Rough figures, taken from calculations and perturbed at random

approximate HSE06 run on SiC (P63mc), migration of interstitial copper, 4H, charge +1 finished: kinetic barrier to long-range diffusion (in all three dimensions) = 1.37 eV